Surrogate-model predictions

compound  space group  system  method  migration barrier [eV]
gallium nitride GaN  P63mc, No. 186  Lu hopping between interstitial positions, wurtzite, q = +3  ML-estimated r²SCAN  1.55
ZrN  Fm-3m  Pt migration by the vacancy mechanism, rock-salt, on Zr's site, paired with a vacancy of Zr  ML-estimated r²SCAN  3.57
copper oxide Cu2O  Pn-3m, No. 224  Ag hopping between interstitial positions, cuprite, q = +1  estimated r²SCAN  0.31
SiC  F-43m, No. 216  Co hopping between interstitial positions, 3C, q = +3  surrogate HSE  3.59
magnesium oxide MgO  Fm-3m, No. 225  Cl hopping between interstitial positions, rock-salt, q = +1  estimated HSE  1.61
titanium oxide TiO2  P42/mnm, No. 136  P hopping between interstitial positions, rutile, q = +1  ML-r²SCAN  1.19
strontium titanium oxide SrTiO3  I4/mcm, No. 140  Vac(O)-mediated As(O) diffusion, tetragonal, q = +1  surrogate r²SCAN  1.36
SiO2  P3221  Br migration by the interstitial mechanism, α-quartz, charge +3  surrogate r²SCAN  0.85
GeO2  P42/mnm  Mn migration by the interstitial mechanism, rutile, charge +2  surrogate r²SCAN  0.5
Si2N2O  Cmc21, No. 36  Ti hopping between interstitial positions, orthorhombic, q = +1  ML-predicted r²SCAN  0.78
lanthanum oxide La2O3  P-3m1, No. 164  vanadium hopping between interstitial positions, hexagonal, q = +3  estimated r²SCAN  1.63
Si  Fd-3m, No. 227  Vac(Si)-mediated W(Si) diffusion, diamond-cubic, q = -1  ML-r²SCAN  1.93